Learned estimates of DFT results

## AgTaO3/NaNbO3 heterostructure on SrTiO3(001)
an ML model of a dielectric-dependent hybrid with spin–orbit coupling results
remark: this method failed a lab check
VBO (AgTaO3 relative to NaNbO3): 0.72 eV

## β-Al1.25In0.25Ga0.5O3/β-Al0.75In0.25GaO3 on β-Ga2O3(001)
an ML model of a dielectric-dependent hybrid with spin–orbit coupling results
remark: this method failed a lab check
VBO (β-Al1.25In0.25Ga0.5O3 relative to β-Al0.75In0.25GaO3): -0.18 eV

## β-(Al0.375Ga0.625)2O3/β-(In0.125Ga0.875)2O3 heterostructure on β-Al1.25In0.25Ga0.5O3(001)
an ML model of a dielectric-dependent hybrid with spin–orbit coupling results
remark: this method failed a lab check
VBO (β-Al0.75Ga1.25O3 relative to β-In0.25Ga1.75O3): -0.09 eV

## PbZr0.25Ge0.75O3/K0.5Na0.5NbO3 heterostructure on Ca0.5Pb0.5Zr0.5Ge0.5O3(001)
an ML model of a dielectric-dependent hybrid with spin–orbit coupling results
remark: this method failed a lab check
VBO (PbZr0.25Ge0.75O3 relative to K0.5Na0.5NbO3): 0.69 eV

## β-Al1.5In0.25Ga0.25O3/β-Al1.25Ga0.75O3 on β-Ga2O3(001)
an ML model of a dielectric-dependent hybrid with spin–orbit coupling results
remark: this method failed a lab check
VBO (β-Al1.5In0.25Ga0.25O3 relative to β-Al1.25Ga0.75O3): -0.09 eV

## SrSnO3/CaZrO3 heterostructure on KTa0.5Nb0.5O3(001)
an ML model of a dielectric-dependent hybrid with spin–orbit coupling results
remark: this method failed a lab check
VBO (SrSnO3 relative to CaZrO3): -0.29 eV

## β-(Al0.75Ga0.25)2O3/β-(Al0.375Ga0.625)2O3 heterostructure on β-AlGaO3(−201)
an ML model of a dielectric-dependent hybrid with spin–orbit coupling results
remark: this method failed a lab check
VBO (β-Al1.5Ga0.5O3 relative to β-Al0.75Ga1.25O3): -0.27 eV

## Ba0.5Sr0.5Sn0.25Ge0.75O3/Sr0.5Pb0.5SnO3 on SrTiO3(001)
an ML model of a dielectric-dependent hybrid with spin–orbit coupling results
remark: this method failed a lab check
VBO (Ba0.5Sr0.5Sn0.25Ge0.75O3 relative to Sr0.5Pb0.5SnO3): -0.61 eV

## KNbO3/SrHf0.75Sn0.25O3 heterostructure on LaInO3(001)
an ML model of a dielectric-dependent hybrid with spin–orbit coupling results
remark: this method failed a lab check
VBO (KNbO3 relative to SrHf0.75Sn0.25O3): 0.76 eV

## β-(In0.125Ga0.875)2O3/β-Al0.5In0.5GaO3 heterostructure on β-Al0.25Ga1.75O3(010)
an ML model of a dielectric-dependent hybrid with spin–orbit coupling results
remark: this method failed a lab check
VBO (β-In0.25Ga1.75O3 relative to β-Al0.5In0.5GaO3): -0.25 eV

## Sr0.5Ca0.5HfO3/CaHfO3 heterostructure on KTaO3(001)
an ML model of a dielectric-dependent hybrid with spin–orbit coupling results
remark: this method failed a lab check
VBO (Sr0.5Ca0.5HfO3 relative to CaHfO3): -0.07 eV

## LaAlO3/Sr0.5Pb0.5TiO3 heterostructure on LaGaO3(001)
an ML model of a dielectric-dependent hybrid with spin–orbit coupling results
remark: this method failed a lab check
VBO (LaAlO3 relative to Sr0.5Pb0.5TiO3): -1.12 eV

## LaAl0.5In0.5O3/KTa0.25Nb0.75O3 on BaSn0.5Ti0.5O3(001)
an ML model of a dielectric-dependent hybrid with spin–orbit coupling results
remark: this method failed a lab check
VBO (LaAl0.5In0.5O3 relative to KTa0.25Nb0.75O3): -0.22 eV

## PbTiO3/PbZr0.5Ti0.5O3 heterostructure on PbHfO3(001)
an ML model of a dielectric-dependent hybrid with spin–orbit coupling results
remark: this method failed a lab check
VBO (PbTiO3 relative to PbZr0.5Ti0.5O3): 0.16 eV

## KTaO3/LaGa0.25Sc0.75O3 heterostructure on LaAl0.25Sc0.75O3(001)
an ML model of a dielectric-dependent hybrid with spin–orbit coupling results
remark: this method failed a lab check
VBO (KTaO3 relative to LaGa0.25Sc0.75O3): -0.06 eV

## β-(Al0.75In0.25)2O3/β-Ga2O3 heterostructure on β-AlGaO3(001)
an ML model of a dielectric-dependent hybrid with spin–orbit coupling results
remark: this method failed a lab check
VBO (β-Al1.5In0.5O3 relative to β-Ga2O3): -0.17 eV

## KNbO3/SrGeO3 heterostructure on Sr0.5Pb0.5Zr0.25Ge0.75O3(001)
an ML model of a dielectric-dependent hybrid with spin–orbit coupling results
remark: this method failed a lab check
VBO (KNbO3 relative to SrGeO3): -0.19 eV

## LaGaO3/Ba0.5Ca0.5Sn0.75Ti0.25O3 heterostructure on SrTiO3(001)
an ML model of a dielectric-dependent hybrid with spin–orbit coupling results
remark: this method failed a lab check
VBO (LaGaO3 relative to Ba0.5Ca0.5Sn0.75Ti0.25O3): 0.42 eV

## CaSnO3/SrSnO3 heterostructure on SrTiO3(001)
an ML model of a dielectric-dependent hybrid with spin–orbit coupling results
remark: this method failed a lab check
VBO (CaSnO3 relative to SrSnO3): -0.04 eV

## BaTiO3/Sr0.5Pb0.5SnO3 on CaHfO3(001)
an ML model of a dielectric-dependent hybrid with spin–orbit coupling results
remark: this method failed a lab check
VBO (BaTiO3 relative to Sr0.5Pb0.5SnO3): -0.21 eV

## SrHfO3/Ba0.5Sr0.5Sn0.75Ge0.25O3 heterostructure on SrTiO3(001)
an ML model of a dielectric-dependent hybrid with spin–orbit coupling results
remark: this method failed a lab check
VBO (SrHfO3 relative to Ba0.5Sr0.5Sn0.75Ge0.25O3): 0.08 eV

## LaScO3/Ca0.5Pb0.5TiO3 heterostructure on LaSc0.75In0.25O3(001)
an ML model of a dielectric-dependent hybrid with spin–orbit coupling results
remark: this method failed a lab check
VBO (LaScO3 relative to Ca0.5Pb0.5TiO3): -1.17 eV

## β-Al0.75In0.5Ga0.75O3/β-AlGaO3 heterostructure on β-Ga2O3(010)
an ML model of a dielectric-dependent hybrid with spin–orbit coupling results
remark: this method failed a lab check
VBO (β-Al0.75In0.5Ga0.75O3 relative to β-AlGaO3): 0.05 eV

## β-(Al0.625Ga0.375)2O3/β-(In0.125Ga0.875)2O3 heterostructure on β-Al0.25In0.25Ga1.5O3(010)
an ML model of a dielectric-dependent hybrid with spin–orbit coupling results
remark: this method failed a lab check
VBO (β-Al1.25Ga0.75O3 relative to β-In0.25Ga1.75O3): -0.02 eV